Estimated by a model fitted to DFT

estimated r2SCAN+rVV10 run on Y(0001) on NiGe(011) (MnP structure) (remark: this method has passed no lab check, and failed one on pairs that react) finished: interfacial work of separation = 3.3 J m-2
estimated r2SCAN+rVV10 run on Fd-3m Ti2C(111) grown on Im-3m W(111) finished: interfacial work of separation = 4.7 J m-2
estimated r2SCAN+rVV10 run on Fm-3m HfN(100) on Cmcm Nb2B3(010) finished: interfacial work of separation = 5.3 J m-2
estimated r2SCAN+rVV10 run on Pnna BiTaO4(010) grown on F-43m AlP(110) finished: interfacial work of separation = 1 J m-2
estimated r2SCAN+rVV10 run on P63mc PbI2(0001) grown on R-3m RbDyS2(11-20) finished: interfacial work of separation = 0.3 J m-2
estimated r2SCAN+rVV10 run on Pm-3m PdCu3(110) on Pnma YF3(010) (remark: this method failed a lab check: work of separation) finished: interfacial work of separation = 0.5 J m-2
estimated r2SCAN+rVV10 run on Pm-3m HoTl(100) grown on I4/m Ti5Te4(110) finished: interfacial work of separation = 1.8 J m-2
estimated r2SCAN+rVV10 run on Cmcm Hf3AlN(001) grown on Cmce P(010) (remark: this method failed a lab check: work of separation) finished: interfacial work of separation = 2 J m-2
estimated r2SCAN+rVV10 run on P63/mmc Tm(10-11) grown on P63/mmc Mg(10-10) finished: interfacial work of separation = 1.9 J m-2
estimated r2SCAN+rVV10 run on Fm-3m NbN(100) grown on Fm-3m PbTe(100) (remark: this method failed a lab check: work of separation) finished: interfacial work of separation = 1.1 J m-2
estimated r2SCAN+rVV10 run on C2/c Cu6Sn5(001) grown on Fd-3m HfW2(110) finished: interfacial work of separation = 3.9 J m-2
estimated r2SCAN+rVV10 run on I4/mcm Mo2B(001) grown on P-3m1 Ta2C(01-11) finished: interfacial work of separation = 5 J m-2